Machine-learning estimates, not calculations

At the surrogate r2SCAN level, P(i) diffusion in corundum Al2O3 (q = +1) shows a migration barrier of 1.89 eV.